Estimates, from a fitted model

RT ML-estimated highest zone-centre phonon frequency of GdCdPt (Pnma, No. 62): 180 cm⁻¹